Properties predicted by machine learning for materials that may not exist

Calculations on MoZrF6 in P-1 with ML-r2SCAN+U+rVV10 yield an estimated band gap of 2.31 eV. Calculations on CoTiF₆ in R3̄, no. 148 with ML-r2SCAN+U yield an electron effective mass of 29 electron masses.